{"formula": "Mg3SSe2 (010) surface", "sg": "Cc", "xc": "ML-r²SCAN", "ionization potential [eV]": 6.53}
{"formula": "As2CaO7V (111) surface", "sg": "P21/c", "xc": "ML-r2SCAN+rVV10", "ionization potential [eV]": 5.48}
{"formula": "Ba4Co3Cr2Li2NbO16 (10-1) surface", "sg": "P1", "xc": "ML-r2SCAN+U", "ionization potential [eV]": 3.95}
{"formula": "Na4Ge3O8", "sg": "R-3m", "case": "(11-20) surface", "xc": "ML-r²SCAN", "ionization potential [eV]": 4.78}